Properties predicted by machine learning:

## β-Ga$_{2}$O$_{3}$ (001) covered by MgLa
ML-r2SCAN results
interfacial energy σ: -5.37 J m-2

## manganese tantalum oxide Mn$_{3}$Ta$_{2}$O$_{8}$ in I4$_{1}$/a
ML-r2SCAN+U, with HSE06's ε∞ results
low-frequency dielectric constant: 50.3

## Cs$_{2}$Te (cesium telluride) in P6$_{3}$/mmc
ML-G0W0 with spin-orbit coupling results
estimated band-gap energy: 3.19 eV

## R-3c Fe2O3(0001) on Fd-3m Ge(100)
ML-r2SCAN+rVV10 with HSE06 band edges results
valence-band offset (Fe$_{2}$O$_{3}$ minus Ge): -2.40 eV

## non-crystalline Sb-Se-Zr-Ge (24 at.% Se, 21 at.% Zr and 4 at.% Ge, balance Sb)
ML-r2SCAN+rVV10 results
remark: a learned potential made the glass
energy of formation: -0.37 eV atom⁻¹

## LaMgCuZn in C2/m
ML-r2SCAN results
bulk modulus K: 56 GPa

## TiC (100) (Fm$\bar{3}$m) on an YOF (0001) (R$\bar{3}$m) substrate
ML-r2SCAN+rVV10 results
remark: this method failed a lab check
work per unit area to separate the interface into two free surfaces: 0.49 J m-2

## Pr6Y2Ge3Pd2N in Cmm2
ML-r2SCAN results
rigidity modulus: 34.9 GPa